ML-optB86b-vdW gives CaHf2MgC2 (R-3m) a predicted VBM–CBM gap of 0.0 eV.